# Neural-network predictions for materials that may not exist (not calculations)

Formula; Functional; Remark; Result
orthorhombic P2O5(100)/rhombohedral InGaZnO4(11-20) interface; ML-r²SCAN+rVV10 with HSE06 band edges; -; barrier height for holes going from P2O5 to InGaZnO4 -4.34 eV
orthorhombic Sr3As4(110)/cubic Si(110) interface, fit 3; ML-r²SCAN+rVV10 with HSE06 band edges; -; barrier height for holes going from Sr3As4 to Si -0.20 eV
cubic MgS(100)/tetragonal LaCuOS(101) interface, fit 2; ML-r²SCAN+rVV10 with HSE06 band edges; -; barrier height for holes going from MgS to LaCuOS -1.04 eV
Pnnm RuP2(010) on Fddd RuAl2(101); ML-r²SCAN+rVV10 with HSE06 band edges; -; barrier height for holes going from RuP2 to RuAl2 -1.37 eV
orthorhombic ScAlN2(110) [wurtzite (10-10)]/monoclinic As2Se3(010) interface; ML-r²SCAN+rVV10 with HSE06 band edges; -; barrier height for holes going from ScAlN2 to As2Se3 -0.82 eV
tetragonal Zr3GeO8(001)/rhombohedral Ga2O3(01-12) interface; ML-r²SCAN+rVV10 with HSE06 band edges; -; barrier height for holes going from Zr3GeO8 to Ga2O3 -0.18 eV
antiferroelectric PbZrO3(011)/rhombohedral Ga2O3(0001) interface, fit 2; ML-r²SCAN+rVV10 with HSE06 band edges; -; barrier height for holes going from PbZrO3 to Ga2O3 1.10 eV
tetragonal MnF2(110)/monoclinic AlGa3N4(010) [wurtzite (11-20)] interface; ML-r²SCAN+rVV10 with HSE06 band edges; -; barrier height for holes going from MnF2 to AlGa3N4 0.03 eV
Fm-3m CsF(100) on Fm-3m MgO(100); ML-r²SCAN+rVV10 with HSE06 band edges; -; barrier height for holes going from CsF to MgO -2.58 eV
stannite-type Cu2CdGeTe4(001)/monoclinic InGa3N4(010) [wurtzite (11-20)] interface; ML-r²SCAN+rVV10 with HSE06 band edges; -; barrier height for holes going from Cu2CdGeTe4 to InGa3N4 1.03 eV
P21/c La2Si2O7(001) on P4mm BaTiO3(100); ML-r²SCAN+rVV10 with HSE06 band edges; -; barrier height for holes going from La2Si2O7 to BaTiO3 -0.46 eV
cubic InP(100)/cubic Xe(110) interface; ML-r²SCAN+rVV10 with HSE06 band edges; -; barrier height for holes going from InP to Xe 3.19 eV
cubic KHgF3(100)/orthorhombic ZrGeTe4(010) interface; ML-r²SCAN+rVV10 with HSE06 band edges; -; barrier height for holes going from KHgF3 to ZrGeTe4 -1.56 eV
cubic AlP(110)/cubic CdS(110) interface; ML-r²SCAN+rVV10 with HSE06 band edges; -; barrier height for holes going from AlP to CdS 0.63 eV
half-Heusler NdPdBi(110)/hexagonal MgTe(10-10) interface; ML-r²SCAN+rVV10 with HSE06 band edges; 4f levels left out; barrier height for holes going from NdPdBi to MgTe 2.09 eV
t-ZrO2(001)/rhombohedral Ba2NF(10-14) interface; ML-r²SCAN+rVV10 with HSE06 band edges; -; barrier height for holes going from ZrO2 to Ba2NF -3.81 eV
monoclinic La2Si2O7(011)/trigonal TiS2(0001) interface, fit 2; ML-r²SCAN+rVV10 with HSE06 band edges; -; barrier height for holes going from La2Si2O7 to TiS2 -0.51 eV
rhombohedral NaScO2(0001)/cubic CuI(110) interface; ML-r²SCAN+rVV10 with HSE06 band edges; -; barrier height for holes going from NaScO2 to CuI 1.10 eV
hexagonal CdSe(0001)A/cubic AlP(110) interface; ML-r²SCAN+rVV10 with HSE06 band edges; -; barrier height for holes going from CdSe to AlP 0.20 eV
tetragonal InGaP2(100) [zincblende (110)]/2H delafossite AgAlO2(11-20) interface; ML-r²SCAN+rVV10 with HSE06 band edges; -; barrier height for holes going from InGaP2 to AgAlO2 1.50 eV
trigonal ZrS2(0001)/monoclinic In2Ge2O7(110) interface; ML-r²SCAN+rVV10 with HSE06 band edges; -; barrier height for holes going from ZrS2 to In2Ge2O7 1.57 eV
B1 LiF(100)/cubic ScNiSb(110) interface, fit 2; ML-r²SCAN+rVV10 with HSE06 band edges; -; barrier height for holes going from LiF to ScNiSb -6.94 eV
cubic Ca3SnO(110)/hexagonal LaBr3(11-20) interface; ML-r²SCAN+rVV10 with HSE06 band edges; -; barrier height for holes going from Ca3SnO to LaBr3 4.14 eV
P-3m1 Tm2O2S(0001) on Fd-3m Si(110); ML-r²SCAN+rVV10 with HSE06 band edges; 4f levels left out; barrier height for holes going from Tm2O2S to Si -2.43 eV